Estimated by a model fitted to DFT

Pm-3m SrTl(110) on Cmcm BaPdS2(010); surrogate r2SCAN+rVV10 (remark: this method failed a lab check: work of separation); work of separation 1.09 J/m²
TiO(201) [C2/m] deposited on Bi(0001) [R-3m]; surrogate r2SCAN+rVV10; work of separation 1.4 J/m²
Ag(110) [Fm-3m] deposited on TaN(11-20) [P-62m]; surrogate r2SCAN+rVV10; work of separation 1.38 J/m²
Pm-3m LuPd(110) on Pnma ThSe2(001); surrogate r2SCAN+rVV10 (remark: this method failed a lab check: work of separation); work of separation 1.59 J/m²
TiH2(101) [I4/mmm] deposited on Ag2BaSnSe4(010) [I222]; surrogate r2SCAN+rVV10 (remark: this method failed a lab check: work of separation); work of separation 0.9 J/m²
CdF2(110) [Fm-3m] deposited on MgS(100) [Fm-3m]; surrogate r2SCAN+rVV10; work of separation 1.31 J/m²
Nb3B2(110) [P4/mbm] deposited on InI(001) [Cmcm]; surrogate r2SCAN+rVV10 (remark: this method failed a lab check: work of separation); work of separation 1.94 J/m²
P63/mcm Zr5Al3C(10-10) on F-43m BAs(110); surrogate r2SCAN+rVV10 (remark: this method failed a lab check: work of separation); work of separation 3.11 J/m²